Estimated by a model fitted to DFT

Within ML-estimated HSE06, a nearest-neighbor pair of a vacant titanium site and a zinc atom occupying a strontium site in antiferrodistortive SrTiO3 is found to have an equilibrium binding energy at the conduction band's bottom of 0.1 eV.